Surrogate-model predictions

Calculations on ScPt3 (100) (Pm-3m) on a CaCN2 (01-12) (R-3m) substrate with surrogate r²SCAN+rVV10 (remark: this method failed a lab check: work of separation) yield an ideal work of separation (W_sep) of 1.05 J/m2. Calculations on Y4C5 (010) (Pbam) on an In (101) (I4/mmm) substrate with surrogate r²SCAN+rVV10 yield an ideal work of separation (W_sep) of 1.76 J/m2. Calculations on P63/mmc Hf(0001) on P4/nmm Bi2OS2(001) with surrogate r²SCAN+rVV10 (remark: this method failed a lab check: work of separation) yield an ideal work of separation (W_sep) of 3.17 J/m2. Calculations on CuTe (001) (Pmmn) on a SnSe (100) (Pnma) substrate with surrogate r²SCAN+rVV10 (remark: this method failed a lab check: work of separation) yield an ideal work of separation (W_sep) of 0.35 J/m2. Calculations on NbB2 (10-11) (P6/mmm) on a MgPSe3 (0001) (R-3) substrate with surrogate r²SCAN+rVV10 (remark: this method failed a lab check: work of separation) yield an ideal work of separation (W_sep) of 0.47 J/m2. With surrogate r²SCAN+rVV10, we obtain for the interface between Pb (111) and B-terminated CuAl2-type Mo2B (001) (remark: this method has passed no lab check, and failed one on pairs that react) a separation work of 1.6 J/m2. Calculations on SrN2O6 (111) (Pa-3) on a ZnO (0001)A (P63mc) substrate with surrogate r²SCAN+rVV10 yield an ideal work of separation (W_sep) of 1.01 J/m2. With surrogate r²SCAN+rVV10, we obtain for TaN (10-11) (P-6m2) on a Ti2InN (0001) (P63/mmc) substrate an ideal work of separation (W_sep) of 4.54 J/m2. With surrogate r²SCAN+rVV10, we obtain for Mg (0001) (P63/mmc) on a HfB2 (0001) (P6/mmm) substrate an ideal work of separation (W_sep) of 4.03 J/m2. With surrogate r²SCAN+rVV10, we obtain for Cd (10-10) (P63/mmc) on an YGe (001) (Cmcm) substrate an ideal work of separation (W_sep) of 1.58 J/m2. With surrogate r²SCAN+rVV10, we obtain for Mo3Al2C (110) (P4132) on a ScF3 (110) (Pm-3m) substrate (remark: this method failed a lab check: work of separation) an ideal work of separation (W_sep) of 0.98 J/m2. With surrogate r²SCAN+rVV10, we obtain for Fm-3m TiN(100) on P4/mmm TaRu(101) an ideal work of separation (W_sep) of 3.4 J/m2. Calculations on Pm-3m TmMg(100) on Fm-3m LaSb(100) with surrogate r²SCAN+rVV10 yield an ideal work of separation (W_sep) of 1.61 J/m2. Calculations on Pm-3m YbHg(110) on I4/mmm HfH2(101) with surrogate r²SCAN+rVV10 yield an ideal work of separation (W_sep) of 1.85 J/m2. With surrogate r²SCAN+rVV10, we obtain for Sb2Te (0001) (P-3m1) on a Hf (0001) (P63/mmc) substrate an ideal work of separation (W_sep) of 1.9 J/m2. Calculations on CoSi2 (110) (Fm-3m) on a ZrS (001) (P4/nmm) substrate with surrogate r²SCAN+rVV10 yield an ideal work of separation (W_sep) of 1.66 J/m2. With surrogate r²SCAN+rVV10, we obtain for SrPd2 (111) (Fd-3m) on an YPt3 (111) (Pm-3m) substrate an ideal work of separation (W_sep) of 2.89 J/m2. Calculations on TiB2 (0001) (P6/mmm) on a LaMg3 (100) (Fm-3m) substrate with surrogate r²SCAN+rVV10 yield an ideal work of separation (W_sep) of 3.33 J/m2. With surrogate r²SCAN+rVV10, we obtain for Imm2 Cu2SnTe3(101) on P-62m Pt2Ge(10-10) an ideal work of separation (W_sep) of 1.81 J/m2. With surrogate r²SCAN+rVV10, we obtain for YbIn (111) (Pm-3m) on an AlSb (110) (F-43m) substrate (remark: this method failed a lab check: work of separation) an ideal work of separation (W_sep) of 1.44 J/m2. Calculations on YB2 (11-20) (P6/mmm) on a ScSe (100) (Fm-3m) substrate with surrogate r²SCAN+rVV10 yield an ideal work of separation (W_sep) of 2.05 J/m2. With surrogate r²SCAN+rVV10, we obtain for Pnma Sb2Se3(100) on F-43m SiGe(110) an ideal work of separation (W_sep) of 0.97 J/m2. With surrogate r²SCAN+rVV10, we obtain for TaIr3 (110) (Pm-3m) on an YSF (10-10) (P63/mmc) substrate (remark: this method failed a lab check: work of separation) an ideal work of separation (W_sep) of 1.78 J/m2. Calculations on Y5Ge3 (0001) (P63/mcm) on a ScNi2 (111) (Fd-3m) substrate with surrogate r²SCAN+rVV10 yield an ideal work of separation (W_sep) of 3.23 J/m2.